# Surrogate-model predictions

When Rb2GeBr4 in Pnma is calculated with ML-hybrid DFT (HSE06), the predicted band gap is 4.0 eV.
When Cs$_9$Ba$_3$Sr$_{12}$SbTe$_{18}$ in R32, #155 is calculated with ML-DD-r2SCANH with spin-orbit coupling, the predicted band gap is 2.6 eV.
When the lanthanum zinc gallium selenide La$_3$ZnGaSe$_7$ in P6$_3$, #173 is calculated with ML-hybrid DFT (HSE06), the predicted band gap is 2.6 eV.
We ran an ML model of an optimally tuned hybrid on TiSnP2O9 in Pc and found that its predicted band gap is 6.2 eV.
We ran ML-hybrid DFT (HSE06) on CaAg2NiF6 in Pmmn and found that its predicted band gap is 3.7 eV.
We ran ML-hybrid DFT (HSE06) on the potassium copper uranium telluride KCuUTe$_3$ in P$\bar{3}$1m, #162 and found that its predicted band gap is 1.4 eV.
When the zinc iron oxide Zn$_4$Fe$_2$O$_7$ in P2$_1$/m, #11 is calculated with ML-hybrid DFT (HSE06), the predicted band gap is 3.3 eV.
We ran ML-GW (G0W0 from r2SCAN) on AgGaGeSe$_4$ in I$\bar{4}$, #82 and found that its predicted band gap is 2.4 eV.
We ran ML-hybrid DFT (HSE06) on the indium barium oxide In$_{10}$Ba$_8$O$_{27}$ in P1, #1 and found that its predicted band gap is 2.4 eV.
When Cs2Pb2Te(CO3)F2 in P3m1 is calculated with ML-hybrid DFT (HSE06), the predicted band gap is 2.3 eV.
When Sn$_{20}$HgGe$_3$Br$_{48}$ in C2/m, #12 is calculated with ML-hybrid DFT (HSE06), the predicted band gap is 2.4 eV.
When SmTaO4 in C2/c is calculated with ML-GW (G0W0 from r2SCAN) (remark: 4f levels left out), the predicted band gap is 6.3 eV.
When Mg5Te4S in R3m is calculated with ML-GW (G0W0 from r2SCAN), the predicted band gap is 3.4 eV.
When Ti$_{12}$V$_3$Ag$_{10}$Sb$_2$Te$_{36}$ in I$\bar{4}$m2, #119 is calculated with ML-hybrid DFT (HSE06), the predicted band gap is 0.1 eV.
We ran ML-hybrid DFT (HSE06) on the calcium magnesium gallium carbide Ca$_4$MgGa$_{10}$C$_{10}$ in R3m, #160 and found that its predicted band gap is 1.2 eV.
We ran ML-hybrid DFT (HSE06) on the rubidium rhodium phosphide Rb$_3$RhP$_2$ in C2/c, #15 and found that its predicted band gap is 0.5 eV.
We ran an ML model of an optimally tuned hybrid with spin-orbit coupling on Lu$_5$MgScAl$_6$O$_{19}$ in P1, #1 and found that its predicted band gap is 8.0 eV.
We ran ML-hybrid DFT (HSE06) on the sodium zinc vanadium oxide Na$_2$ZnV$_2$O$_7$ in P$\bar{4}$2$_1$m, #113 and found that its predicted band gap is 4.9 eV.
We ran ML-hybrid DFT (HSE06) on AgBiO(SeO$_4$) in C2/c, #15 and found that its predicted band gap is 2.8 eV.
When the zinc iron bismuth oxide Zn$_9$Fe$_{12}$Bi$_2$O$_{27}$ in R$\bar{3}$m, #166 is calculated with ML-hybrid DFT (HSE06), the predicted band gap is 0.4 eV.
We ran ML-hybrid DFT (HSE06) on the bismuth scandium sulfide BiScS in Pnma, #62 and found that its predicted band gap is 0.0 eV.
We ran ML-hybrid DFT (HSE06) on Th$_2$Zr$_2$Si$_5$SeS$_2$ in P4mm, #99 and found that its predicted band gap is 0.0 eV.
When N$_2$TeSe$_2$ in C2/m, #12 is calculated with ML-hybrid DFT (HSE06), the predicted band gap is 1.0 eV.
When CaYBSe$_2$S in Cmcm, #63 is calculated with ML-hybrid DFT (HSE06), the predicted band gap is 1.4 eV.
When CaGd2MgO5 in Immm is calculated with ML-hybrid DFT (HSE06), the predicted band gap is 4.2 eV.
We ran ML-hybrid DFT (HSE06) on Ac$_6$SeCl$_8$ in R$\bar{3}$, #148 and found that its predicted band gap is 0.0 eV.
When Rb$_2$Hg$_2$CdSnSb$_4$ in P2$_1$2$_1$2, #18 is calculated with ML-hybrid DFT (HSE06), the predicted band gap is 0.2 eV.
When NaSbP2S6 in P3 is calculated with ML-DD-r2SCANH with spin-orbit coupling, the predicted band gap is 3.0 eV.
We ran ML-hybrid DFT (HSE06) on Ga$_{15}$Bi$_5$Sb$_3$P$_{15}$ in P4$_2$22, #93 and found that its predicted band gap is 0.9 eV.
We ran ML-hybrid DFT (HSE06) on the cadmium iron bismuth antimonide Cd$_3$Fe$_2$Bi$_3$Sb in P1, #1 and found that its predicted band gap is 0.0 eV.
We ran ML-hybrid DFT (HSE06) on the lanthanum magnesium titanium nitride La$_2$MgTiN$_4$ in I$\bar{4}$, #82 and found that its predicted band gap is 2.8 eV.
When the potassium rhodium fluoride KRhF$_5$ in Imma, #74 is calculated with ML-hybrid DFT (HSE06), the predicted band gap is 2.4 eV.